Estimated by a model fitted to DFT

[estimated r2SCAN+rVV10] LaMg₃(100) (Fm3̄m)/CaWO₄(001) (I4₁/a) (remark: this method failed a lab check: work of separation): work of separation per unit area = 1.05 J m⁻²
[estimated r2SCAN+rVV10] VNi₃(112) (I4/mmm)/In₂Ge₂O₇(010) (C2/m) (remark: this method failed a lab check: work of separation): work of separation per unit area = 2.48 J m⁻²
[estimated r2SCAN+rVV10] R-3m LiPb(10-11) on Cmc21 Mg2PN3(100) (remark: this method failed a lab check: work of separation): work of separation per unit area = 1.55 J m⁻²
[estimated r2SCAN+rVV10] Cu(100) (Fm3̄m)/Co₂B(101) (I4/mcm): work of separation per unit area = 3.73 J m⁻²
[estimated r2SCAN+rVV10] Pna21 BeSiN2(010) on R-3m La2GeI2(0001): work of separation per unit area = 0.27 J m⁻²
[estimated r2SCAN+rVV10] Tc(0001) (P6₃/mmc)/MoC(112̄0) (P6̄m2): work of separation per unit area = 4.91 J m⁻²
[estimated r2SCAN+rVV10] P42/mnm V8N(100) on R-3m KSmS2(10-14) (remark: this method failed a lab check: work of separation): work of separation per unit area = 1.91 J m⁻²
[estimated r2SCAN+rVV10] Fm-3m ThO2(111) on R-3m TlBiS2(0001): work of separation per unit area = 0.33 J m⁻²